These calculated values have been blurred a little, so none is exact.

Within the approximate r2SCAN+rVV10 with HSE06 band edges approximation, the VBM of antimonene relative to SiH for a bilayer with SiH on top of antimonene (remark: this method failed a lab check: barrier for holes) takes the value 0.06 eV.
Method: approximate r2SCAN+rVV10 with HSE06 band edges; property: VBM of PtSTe relative to WSeS; structure: a bilayer with WSeS on top of PtSTe (remark: this method failed a lab check: barrier for holes); value: about 0.43 eV.
For a bilayer with SnO on top of CdBr2 (remark: this method failed a lab check: barrier for holes), the VBM of CdBr2 relative to SnO at the approximate r2SCAN+rVV10 with HSE06 band edges level of theory is -1.69 eV.
Using approximate r2SCAN+rVV10 with HSE06 band edges, we find that the VBM of HfS2 relative to PtS2 for PtS2 on HfS2 (remark: this method failed a lab check: barrier for holes) is 0.2 eV.
The approximate r2SCAN+rVV10 with HSE06 band edges result for the VBM of BiOBr relative to MgPSe3 of MgPSe3 on BiOBr (remark: this method failed a lab check: barrier for holes) is -1.40 eV.
In this work, the VBM of TeO2 relative to In2Se3-tet for a bilayer with In2Se3-tet on top of TeO2 (remark: this method failed a lab check: barrier for holes) at the approximate r2SCAN+rVV10 with HSE06 band edges level is -1.07 eV.
Approximate r2SCAN+rVV10 with HSE06 band edges puts the VBM of ZrNBr relative to PbI2 for a bilayer with PbI2 on top of ZrNBr (remark: this method failed a lab check: barrier for holes) at about -0.63 eV.
In this work, the VBM of MoSi2N4 relative to ZrNI for ZrNI on MoSi2N4 (remark: this method failed a lab check: barrier for holes) at the approximate r2SCAN+rVV10 with HSE06 band edges level is -0.79 eV.
What does approximate r2SCAN+rVV10 with HSE06 band edges give for the VBM of Sb2Te2Se relative to In2Se3-oct of a bilayer with In2Se3-oct on top of Sb2Te2Se (remark: unreliable, as it has next to no gap; this method failed a lab check: barrier for holes)? 0.71 eV.
